Formula; Symmetry; System; Theory; Remark; Result
Ag2CdSnSe2S2; C2; interstitial Li; an ML model of the study of a defect (r2SCAN+rVV10, against HSE06's band edges); further charges may be stable; formation energy of the defect with the Fermi level at mid-gap, under growth conditions that favour it 0.56 eV
Co7GaN2; Imm2; -; ML-r²SCAN; without LO-TO splitting; highest optical phonon frequency at Γ 647 cm⁻¹
CaCdSn2O6; P-42m; -; ML-r2SCAN0; without LO-TO splitting; highest optical phonon frequency at Γ 715 cm⁻¹
Ca2BeAl; P4/mmm; -; ML-r²SCAN; -; formation enthalpy -0.01 eV/atom